Estimates, from a fitted model

Columns: ML-estimated bulk modulus [GPa]; ML-estimated modulus of elasticity [GPa]; ML-estimated Debye temperature [K]; ML-estimated total thermal conductivity [W m⁻¹ K⁻¹]; ML-estimated hardness [gigapascals]
CN₂, 90 150 751 76 12.1
Hf₁₇Ge₃₁, 120 180 337 9.9 5.3
Nd₀.₅Y₁.₅MgSi₂, 76 140 415 11.2 6.0
SmIF, 29 41 173 1.69 2.55
Te₂Mo₀.₂₄Pd₀.₇₆, 56 63 188 10.8 2.23
SrReH₉, 26 44 317 2.23 1.79
Ba₂La₂Se₅, 46 61 208 0.85 2.09
ScB₆₆, 210 420 1307 61 36.6
Gd2Ga4O9, 170 210 510 6.1 12.8
Zr₀.₉₉La₀.₀₁, 90 100 278 19.2 1.38
germanium(II) oxide (GeO), 40 74 380 6.4 3.52
NH₄P₄O₆F, 18 26 302 1.81 2.27
MoHf₂, 130 120 218 21.0 3.31
SrSm₂Ga₂O₇, 160 210 496 2.81 9.8
Ca2GeLi2O5, 80 120 543 3.87 5.9
MgH₂Pd₃Se₃S₂, 37 38 193 1.83 2.32